# Approximate values from a learned model for real and hypothetical materials (not first-principles results)

Compound  Functional  Remark  Electron barrier from the first layer into the second [eV]
ZnxMg1−xS (x = 0.125)/In0.625Ga0.375As0.75P0.25 heterojunction on In0.375Al0.3125Ga0.3125P(110)  ML-HSE06 + SOC  this method failed a lab check  -0.78
InxAl1−xP (x = 0.625)/In0.8125Ga0.1875As0.0625P0.9375 heterojunction on InP(001)  ML-HSE06 + SOC  this method failed a lab check  -0.48
In0.625Al0.375As/In0.75Al0.25As on AlAs0.25Sb0.75(001)  ML-HSE06 + SOC  this method failed a lab check  -0.15
In0.1875Ga0.8125As0.3125Sb0.6875/InxAl1−xAs (x = 0.625) heterojunction on InP(001)  ML-HSE06 + SOC  this method failed a lab check  -0.16
Hg0.4375Zn0.0625Cd0.5Te/MgSe1−xTex (x = 0.875) heterojunction on MgSe0.125Te0.875(110)  ML-HSE06 + SOC  this method failed a lab check  1.31
InxGa1−xAs (x = 0.3125)/Zn0.8125Cd0.0625Mg0.125Se heterojunction on GaAs(110)  ML-HSE06 + SOC  this method failed a lab check  0.29
In0.75Ga0.25As0.8125Sb0.1875/In0.4375Al0.4375Ga0.125As0.3125P0.6875 heterojunction on GaSb(001)  ML-HSE06 + SOC  this method failed a lab check  0.72
InAs/In0.1875Al0.8125As0.1875Sb0.8125 on Al0.9375Ga0.0625As0.4375Sb0.5625(001)  ML-HSE06 + SOC  this method failed a lab check  1.17